Surrogate-model predictions for possibly hypothetical materials (not first-principles results):

compound	symmetry	theory	remark	result
a-Ga$_{53}$Te$_{24}$Si$_{23}$	-	ML-r²SCAN+rVV10	a learned potential made the glass	ΔE$_{form}$ -0.01 eV per atom
Cd$_{0.3125}$Mg$_{0.6875}$S$_{0.625}$Te$_{0.375}$/In$_{0.125}$Al$_{0.875}$As$_{0.5625}$Sb$_{0.4375}$ heterojunction, coherently strained to (001)-oriented GaSb	-	ML-HSE06 + spin-orbit coupling	this method failed a lab check	valence band offset E$_{v}$(Cd$_{0.3125}$Mg$_{0.6875}$S$_{0.625}$Te$_{0.375}$) − E$_{v}$(In$_{0.125}$Al$_{0.875}$As$_{0.5625}$Sb$_{0.4375}$) -1.03 eV
amorphous Al59Si41 oxynitride with 10% N	-	ML-r2SCAN	a learned potential made the glass	predicted E$_{g}$ (with band tails) 3.77 eV
monolayer α-In2Se3 (tetrahedral In down) on TaSe2	-	ML-r²SCAN+rVV10	-	W$_{ad}$ (unrelaxed) 0.24 J/m2
Cr$_{4}$InGaN$_{2}$(10$\bar{1}$1)	P$\bar{6}$m2	ML-r2SCAN	-	work function 4.16 eV
ML ZrS$_{2}$ in contact with Pd (100)	-	ML-r²SCAN+rVV10 with HSE06 band edges	this method failed a lab check	electron barrier height 0.63 eV
Ta$_{2}$CP(10$\bar{1}$0)	P6$_{3}$/mmc	an ML model of the study of adsorption in HSE06 (starting from r²SCAN's structures)	-	O adsorption energy (HSE06) -0.96 eV
bilayer MgIn$_{2}$Se$_{4}$	-	ML-r²SCAN+rVV10	this method failed a lab check	W$_{sep}$ 0.256 J/m2